formula  symmetry  system  functional  workfunction [eV]
Sb4Te2S  P42/nmc  (101) surface  ML-r2SCAN+rVV10  4.46
W3Al(211)  Pm-3n  -  ML-DFT (r2SCAN)  4.44